compound  symmetry  method  remark  result
monoclinic MgAs₆O₁₆  #10  ML-r2SCAN+U  -  mean electron effective mass 0.34 electron masses
monoclinic Rh₅BrS₆  #12  ML-r2SCAN  -  hole mass 1.45 m_e
interface of Al₀.₈₁₂₅Ga₀.₁₈₇₅As₀.₉₃₇₅P₀.₀₆₂₅ with Al₀.₆₈₇₅Ga₀.₃₁₂₅Sb, coherently strained to (001)-oriented GaAs  -  ML-HSE06+SOC  this method failed a lab check  hole barrier from the first layer into the second -1.37 eV
interface of In₀.₅Ga₀.₅As with MgSe₀.₉₃₇₅Te₀.₀₆₂₅, coherently strained to (001)-oriented In₀.₆₂₅Al₀.₃₇₅As  -  ML-HSE06+SOC  this method failed a lab check  hole barrier from the first layer into the second 1.53 eV